Within ML-r²SCAN, a dilute Pt solute in Ni (Fm-3m) is found to have an E$_{sol}$ relative to the pure solute element of -0.13 eV. Within ML-r2SCAN with HSE06's shift, Ge$_{53}$Se$_{18}$S$_{29}$ glass (remark: a learned potential made the glass; this method failed a lab check) is found to have a predicted Tauc bandgap E$_{g}$ of 0.78 eV. monoclinic Sr-Pt-Zn compound Sr$_{2}$Pt$_{2}$Zn (P2$_{1}$/c, No. 14) was studied in ML-r²SCAN, where its shear modulus of elasticity equals 26.6 GPa. Within ML-r2SCAN+rVV10 with HSE06 band edges, HfS$_{2}$(0001) covered by Nb(100) (remark: this method failed a lab check) is found to have a φ$_{Bn}$ of 0.27 eV.